About these data: all values are estimated by a machine-learned model of the named method and are neither calculated nor measured. Some random noise has been added.

The entry for interstitial O directly beside an interstitial C atom in Ge records the estimated HSE06 pair binding strength (energy by which the neutral pair lies below its separate neutral constituents) as 0.8 eV.
Going by estimated r2SCAN, the interface segregation energy for Ge on a host lattice site where CuS2 meets Si(001) (remark: an idealized interface) should be -0.18 eV.
As for the nearest-neighbour pair of Sb on the O sublattice and the Sr-on-Si substitution in α-quartz SiO2, the neutral complex binding energy with estimated HSE06 comes out at 6.6 eV.
As for the Hf_i defect in the interfacial region of NbAl3/Si(001) (remark: an idealized interface), the interfacial segregation energy (energy at the preferred interface site, taking the semiconductor interior as zero) with estimated r2SCAN comes out at about -2.5 eV.
Estimated r2SCAN predicts the film-substrate work of separation (including relaxation, with the impurity remaining on the surface where it is more stable) for lithium niobate-type LiNbO3(11-20) coated with Rh(001), with 11.0 atoms of S per square nanometre at the boundary (remark: not checked against measurements) to be about 0.0 J/m².
This section concerns a single S atom replacing Si at the buried interface of ZrGe2-covered SiGe(110) (remark: an idealized interface), whose segregation energy per atom (most stable interface position minus a position inside the semiconductor) in estimated r2SCAN is -2.0 eV.
The segregation energy (negative when the best interface site is more stable than a site inside the semiconductor) obtained with estimated r2SCAN for a single Bi atom replacing Si where Sb (arsenic type) meets Si(111) (remark: an idealized interface) is about -1.3 eV.
